Estimates, from a fitted model

# ML-estimated elastic modulus [GPa]; ML-estimated modulus of compression [GPa]
Al0.96Ag0.04 = 89 78
IrRu (P6₃/mmc, no. 194) = 496 330
Cu₇.₈Au₀.₂Si = 144 140
Er₀.₆₆₀₃Lu₀.₆₆₇O₇Pr₀.₀₀₆₇Si₂Yb₀.₆₆₇ = 193 150
Al₄GaNi₄Pt = 166 160
FeCoO = 148 160
As4Ge3 (P31c) = 74 47
S₅Sb₂ = 31.0 18
La₁₆In₁₀Au₃ = 59 51
Co₀.₄Ta₀.₆ (P6₃/mmc, no. 194) = 256 240
Ti₀.₁₉W₀.₈₁C = 580 380
Ni₆Sn₅ (C2/c, no. 15) = 151 130
LaGdPd7 (P63/mmc) = 137 140
Ge2CS = 68 39
Ti₀.₃₆Ta₀.₄₃V₀.₁₉₇₄Nb₀.₀₁₂₆C = 504 280
NbCr2SbO8 = 275 190
B₄.₂₈C₀.₅₉₄N₀.₀₆₆Si₀.₀₆ = 352 200
K₂Al₂Bi₂O₇ = 64 48
BCo₃N = 243 240
Nb₅RuC₆ = 420 300
Sc₀.₂₁Yb₁.₇₉Si₂O₇ = 189 150
PtB₂ = 242 270
Ni0.33Pd0.67 = 165 180
Ta₀.₈Co₀.₂ = 194 200
TbNi₂W₂C = 231 220
Mg0.98Al0.02Si = 91 62
S₂Hg = 50 46
Co₀.₉Pt₀.₁ = 227 190
LaZr₂ = 56 56
HfGaInN (P-3m1, no. 164) = 131 110
Yb₃MnB₇ = 250 160
MoC = 546 350